Estimates for ideal, clean interfaces

crystal  method  remark  work of separation [J/m²]
Cu(111) on PdSi(011) (MnP structure)  surrogate r²SCAN+rVV10  this method has passed no lab check, and failed one on pairs that react  2.84
Fddd TiSi2(111) on Pm-3m LuMg(110)  surrogate r²SCAN+rVV10  -  2.7
MnPd (001) on Rh₂P (111)  surrogate r²SCAN+rVV10  -  3.38
SrMg₂N₂ (101̄1) on TiO₂ (101) [P4₂/mnm]  surrogate r²SCAN+rVV10  -  1.68
Ir (111) on a Sn-terminated Ti₂SnC (0001) substrate  surrogate r²SCAN+rVV10  this method has passed no lab check, and failed one on pairs that react  3.68
HoAs (100) on ZnAl₂O₄ (100)  surrogate r²SCAN+rVV10  this method failed a lab check: work of separation  1.9
Pt₂Si (100) on NaRhO₂ (101̄4)  surrogate r²SCAN+rVV10  this method failed a lab check: work of separation  1.57
I4/mcm Cr5B3(001) on F-43m AlP(100)  surrogate r²SCAN+rVV10  this method failed a lab check: work of separation  4.52